Formula & Symmetry & Theory & Remark & Result \\
\hline
SmLiKF$_5$ & P2$_1$/c & ML-HSE & 4f levels left out & predicted band gap 9.5 eV \\
(010)-oriented Sr$_2$Si$_3$ surface & Cmcm & ML-RPBE & - & adsorption energy of N by RPBE -0.1 eV \\